Estimates for ideal, clean interfaces

With surrogate r²SCAN+rVV10, we obtain for Fm-3m Co2MnSi(110) on Cmcm Pd3Te2(010) an interface separation energy of 2.44 J/m2.